Machine-learning estimates, not calculations

{"compound": "L12 ThRh3(111)/face-centered cubic Au(100) junction", "method": "ML-estimated r2SCAN+rVV10", "work of separation [J/m²]": 3.05}
{"compound": "orthorhombic IrSi(101)/trigonal HfS2(0001) junction", "method": "ML-estimated r2SCAN+rVV10", "remark": "this method failed a lab check: work of separation", "work of separation [J/m²]": 0.38}
{"compound": "hexagonal WN(10-10)/cubic CaSe(100) junction", "method": "ML-estimated r2SCAN+rVV10", "remark": "this method failed a lab check: work of separation", "work of separation [J/m²]": 0.62}
{"compound": "3C-Ag(100)/trigonal Ti2O(10-10) junction", "method": "ML-estimated r2SCAN+rVV10", "work of separation [J/m²]": 3.12}
{"compound": "tetragonal Pd4S(001)/rhombohedral LaAlO3(01-12) junction", "method": "ML-estimated r2SCAN+rVV10", "remark": "this method failed a lab check: work of separation", "work of separation [J/m²]": 1.99}
{"compound": "body-centered cubic Na(110)/cubic GaAs(110) junction", "method": "ML-estimated r2SCAN+rVV10", "remark": "this method failed a lab check: work of separation", "work of separation [J/m²]": 1.05}
{"compound": "tetragonal NbRu(110)/hexagonal WC(10-11) junction", "method": "ML-estimated r2SCAN+rVV10", "work of separation [J/m²]": 5.29}
{"compound": "monoclinic TaSb2(10-1)/orthorhombic TiGe2(111) junction", "method": "ML-estimated r2SCAN+rVV10", "work of separation [J/m²]": 1.36}
{"compound": "P4/nmm ZrS(001) on Fm-3m GdSb(100)", "method": "ML-estimated r2SCAN+rVV10", "work of separation [J/m²]": 1.25}
{"compound": "Pm-3m ZrRh3(111) on Pnma IrSi(010)", "method": "ML-estimated r2SCAN+rVV10", "work of separation [J/m²]": 4.3}
{"compound": "orthorhombic CaZrO3(100)/orthorhombic Bi2GeO5(100) junction", "method": "ML-estimated r2SCAN+rVV10", "work of separation [J/m²]": 2}
{"compound": "tetragonal Nb4O5(100)/antifluorite Na2O(110) junction", "method": "ML-estimated r2SCAN+rVV10", "remark": "this method failed a lab check: work of separation", "work of separation [J/m²]": 2.21}
{"compound": "D0a Cu3Al(100)/orthorhombic NiGe(001) junction", "method": "ML-estimated r2SCAN+rVV10", "work of separation [J/m²]": 2.58}
{"compound": "RuAl(110) on SnO(001) (litharge structure)", "method": "ML-estimated r2SCAN+rVV10", "remark": "this method failed a lab check: a work of adhesion's change between two substrates", "work of separation [J/m²]": 1.58}
{"compound": "rock-salt NbN(100)/monoclinic Nb6C5(11-1) junction", "method": "ML-estimated r2SCAN+rVV10", "work of separation [J/m²]": 2.9}
{"compound": "cubic SrZrO3(100)/rhombohedral CuGaO2(11-20) junction", "method": "ML-estimated r2SCAN+rVV10", "work of separation [J/m²]": 1.54}